Rough figures, taken from calculations and perturbed at random.

Modelling Ti on Hf's site next to interstitial H in monoclinic HfO2 (P21/c) with approximate HSE06, one finds that the binding energy E_b (positive = bound) for Fermi level in the middle of the gap is -0.3 eV.
We report the approximate HSE06 binding energy E_b (positive = bound) for Fermi level in the middle of the gap for Si at the Hf position adjacent to Mg at the Hf position (Si(Hf)–Mg(Hf)) in HZO (HfZrO₄) (Pc, ordered mixed crystal) as about 0.91 eV.
In this work, the binding energy E_b (positive = bound) for F(O)⁺¹ + V(Si)⁻² -> (F(O)-V(Si))⁻¹ for a Si vacancy adjacent to F at the O position (V(Si)–F(O)) in sinoite (disilicon dinitride oxide) (remark: the host may rearrange around v_Si(-2); v_Si can rearrange into a lower defect) at the approximate PBE0 level is 3.6 eV.
In approximate PBE0, the binding energy E_b (positive = bound) for Lu(Hf)⁻¹ + V(O)⁻¹ -> (Lu(Hf)-V(O))⁻² associated with an O vacancy adjacent to Lu at the Hf position (V(O)–Lu(Hf)) in monoclinic hafnium oxide is -0.05 eV.
When an oxygen divacancy (V(O)–V(O)) in alpha-quartz silica is treated with approximate HSE06, the binding energy E_b (positive = bound) for V(O)⁻¹ + V(O)⁰ -> (V(O)-V(O))⁻¹ is 0.3 eV.
The binding energy E_b (positive = bound) for Fermi level in the middle of the gap obtained with approximate HSE06 for F at the O position adjacent to Ca at the Ga position (F(O)–Ca(Ga)) in β-gallium oxide is about 0.82 eV.
In approximate r2SCAN, the binding energy E_b (positive = bound) for Hᵢ⁺¹ + Oᵢ⁻² -> (Hᵢ-Oᵢ)⁻¹ associated with an O interstitial adjacent to a H interstitial (Oᵢ–Hᵢ) in beta-silicon nitride (P6₃/m) (remark: the host may rearrange around H_i–O_i(-1); the host may rearrange around O_i(-2)) is about 3.05 eV.
Question: For Ti at the Hf position adjacent to Sc at the Hf position (Ti(Hf)–Sc(Hf)) in o-hafnium oxide (Pca2₁) (remark: the host may rearrange around Sc_Hf–Ti_Hf(+1); the host may rearrange around Sc_Hf(+1)), what is the binding energy E_b (positive = bound) for Sc(Hf)⁺¹ + Ti(Hf)⁰ -> (Sc(Hf)-Ti(Hf))⁺¹ in approximate r2SCAN? Answer: about -0.1 eV.
Approximate HSE06 predicts the binding energy E_b (positive = bound) for Fermi level in the middle of the gap for a Ga vacancy adjacent to N at the As position (V(Ga)–N(As)) in gallium arsenide (GaAs) (remark: v_Ga can rearrange into a lower defect) to be 0.60 eV.
